Machine-learning estimates, not calculations

## baddeleyite-type HfO₂, P_Hf–Ta_Hf
surrogate HSE results
remark: shallow levels aren't counted
(−/2−) thermodynamic transition level above the valence band edge: 4.85 eV

## monoclinic HfO₄Zr [Pc], P_Hf–Y_Hf, an ordered alloy
ML-predicted HSE results
association energy for P_Hf⁺ + Y_Hf⁻ -> (P_Hf–Y_Hf)⁰ (energy released on pairing): 0.45 eV

## sapphire (Al₂O₃), S_O–Si_Al
surrogate HSE results
association energy for S_O⁴⁺ + Si_Al⁺ -> (S_O–Si_Al)⁵⁺ (energy released on pairing): -1.25 eV

## zinc blende InP [F-43m], As_In–Ge_In
surrogate HSE results
remark: shallow levels aren't counted
(2+/+) thermodynamic transition level above the valence band edge: 0.56 eV

## β-N₄Si₃ [P6₃/m], Ta_Si–Zr_Si
ML-HSE results
remark: shallow levels aren't counted
(0/−) thermodynamic transition level above the valence band edge: 3.99 eV

## fluorite-type CaF₂ [Fm-3m], Zrᵢ migration, q=+4
surrogate r²SCAN results
migration barrier: 2.91 eV

## rutile O₂Ti [P4₂/mnm], Baᵢ migration, q=+2
ML-predicted r²SCAN results
migration barrier: 1.67 eV

## cubic diamond (C), Al_C–Nb_C
estimated HSE results
remark: shallow levels aren't counted
(0/−) thermodynamic transition level below the conduction band edge: 0.46 eV

## wurtzite ZnO [P63mc], Ge on Zn's site next to Sc on Zn's site
surrogate HSE results
association energy for neutral defects (energy released on pairing): 0.14 eV

## beta-Ga₂O₃, Nb_Ga–S_O
estimated HSE results
remark: shallow levels aren't counted
(4+/2+) thermodynamic transition level above the valence band edge: 1.12 eV

## diamond cubic Si, B_Si–Clᵢ
surrogate HSE results
association energy for B_Si⁻ + Clᵢ⁺ -> (B_Si–Clᵢ)⁰ (energy released on pairing): 0.77 eV

## 4H-CSi [P6₃mc], diffusion of Si-site H via Si vacancies, q=-1
ML-r²SCAN results
migration barrier: 4.78 eV